Machine-learning estimates, not calculations

Within estimated r2SCAN, Pd migration by the interstitial mechanism in HfO2 [Pca21] (polar orthorhombic, charge +2) is found to have a long-range migration barrier of 2.15 eV.